La2Y4TeMo2O18 (space group C2/c), Nb on Mo's site; ML-DD-RSH-CAM (remark: further charges may be stable); transition level above valence band (0/-1): 1.99 eV
Cu10 O13 Se4 (space group No. 8), antisite selenium on the copper sublattice (SeCu); ML-HSE06 (remark: further charges may be stable); transition level above valence band (0/-1): 1.02 eV
In1 N2 Sc1 (space group No. 166), titanium at the indium position (TiIn); ML-HSE06 (remark: further charges may be stable); transition level above valence band (0/-1): 2.39 eV
As1 La1 Se4 Sr4 (space group No. 84), silicon at the arsenic position (SiAs); ML-DD-RSH-CAM (remark: further charges may be stable); transition level above valence band (0/-1): 1.33 eV
Mg3 P4 Sr2 Zn1 (space group No. 141), palladium at the strontium position (PdSr); ML-r²SCAN+rVV10 with HSE06 band edges (remark: further charges may be stable); transition level above valence band (0/-1): 0.61 eV
Mg4 S1 Se3 (space group No. 31), fluorine at the sulfur position (FS); ML-DD-RSH-CAM (remark: further charges may be stable); transition level above valence band (0/-1): 3.98 eV
As1 Be1 P1 Sn1 (space group No. 24), beryllium vacancy (VBe); ML-HSE06 (remark: further charges may be stable); transition level above valence band (0/-1): 0.45 eV
As1 B6 P5 (space group No. 5), silicon at the phosphorus position (SiP); ML-HSE06 (remark: further charges may be stable); transition level above valence band (0/-1): 0.12 eV
Cu1 In1 S5 Zn3 (space group No. 1), palladium at the sulfur position (PdS); ML-r²SCAN with HSE06 band edges (remark: further charges may be stable); transition level above valence band (0/-1): 1.43 eV
strontium selenite (space group No. 11), calcium at the oxygen position (CaO); ML-r²SCAN with HSE06 band edges (remark: further charges may be stable); transition level above valence band (0/-1): 3.73 eV
Al4 Ba3 Ca3 P8 (space group No. 31), antisite aluminum on the phosphorus sublattice (AlP); ML-DD-RSH-CAM (remark: further charges may be stable); transition level above valence band (0/-1): 0.88 eV
Cu1 F1 Sr1 Te1 (space group No. 129), lithium at the strontium position (LiSr); ML-r²SCAN with HSE06 band edges (remark: further charges may be stable); transition level above valence band (0/-1): 0.06 eV
Mg1 P14 Sn1 (space group No. 8), antisite phosphorus on the magnesium sublattice (PMg); ML-DD-RSH-CAM (remark: further charges may be stable); transition level above valence band (0/-1): 1.39 eV
Rb5YMo4O16 (space group C2/c), Y on Mo's site; ML-r²SCAN with HSE06 band edges (remark: further charges may be stable); transition level above valence band (0/-1): 2.89 eV
wurtzstannite CZTS, chromium at the zinc position (CrZn); ML-r²SCAN with HSE06 band edges (remark: further charges may be stable); transition level above valence band (0/-1): 1.15 eV
Dy1 Ga6 Li7 Se5 Te9 (space group No. 5), tellurium vacancy (VTe); ML-HSE06 (remark: further charges may be stable; 4f levels left out); transition level above valence band (0/-1): 1.99 eV
molybdenum ditelluride (space group No. 194), cobalt at the molybdenum position (CoMo); ML-r²SCAN+rVV10 with HSE06 band edges (remark: further charges may be stable); transition level above valence band (0/-1): 0.75 eV
NaGeSb (space group P63mc), Na on Sb's site; ML-HSE06 (remark: further charges may be stable); transition level above valence band (0/-1): 0.01 eV
As1 Ga2 P1 (space group No. 115), carbon at the phosphorus position (CP); ML-HSE06 (remark: further charges may be stable); transition level above valence band (0/-1): 0.02 eV
Ba2 Ga1 Te5 Y1 (space group No. 36), magnesium at the gallium position (MgGa); ML-HSE06 (remark: further charges may be stable); transition level above valence band (0/-1): 0.08 eV
As1 Cd1 In1 S1 (space group No. 160), beryllium at the indium position (BeIn); ML-r²SCAN+rVV10 with HSE06 band edges (remark: further charges may be stable); transition level above valence band (0/-1): 0.02 eV
zinc gallate (space group No. 227), nitrogen at the oxygen position (NO); ML-r²SCAN with HSE06 band edges (remark: further charges may be stable); transition level above valence band (0/-1): 2.14 eV
Co1 Cr1 Na1 S8 Sn1 Zr2 (space group No. 2), sodium vacancy (VNa); ML-HSE06 (remark: further charges may be stable); transition level above valence band (0/-1): 0.09 eV
Ag1 P1 Sr1 (space group No. 70), strontium vacancy (VSr); ML-r²SCAN with HSE06 band edges (remark: further charges may be stable); transition level above valence band (0/-1): 0.00 eV
In1 O6 Rh1 Sr3 (space group No. 167), lithium at the strontium position (LiSr); ML-HSE06 (remark: further charges may be stable); transition level above valence band (0/-1): 0.62 eV
zincblende aluminum nitride, aluminum vacancy (VAl); ML-HSE06 (remark: further charges may be stable); transition level above valence band (0/-1): 2.07 eV
Ba1 F6 Te1 (space group No. 8), barium vacancy (VBa); ML-DD-RSH-CAM (remark: further charges may be stable); transition level above valence band (0/-1): 2.79 eV
Br1 Cu1 O2 Sr2 (space group No. 166), rhodium at the strontium position (RhSr); ML-DD-RSH-CAM (remark: further charges may be stable); transition level above valence band (0/-1): 3.98 eV
CuInZrSe3 (space group Cmcm), N on Se's site; ML-HSE06 (remark: further charges may be stable); transition level above valence band (0/-1): 0.00 eV
O7 Se1 Te2 (space group No. 31), carbon at the tellurium position (CTe); ML-HSE06 (remark: further charges may be stable); transition level above valence band (0/-1): 2.56 eV
disilicon dinitride oxide (space group No. 36), carbon at the oxygen position (CO); ML-HSE06 (remark: further charges may be stable); transition level above valence band (0/-1): 3.46 eV
BiIrS (space group P213), F on S's site; ML-r²SCAN with HSE06 band edges (remark: further charges may be stable); transition level above valence band (0/-1): 1.21 eV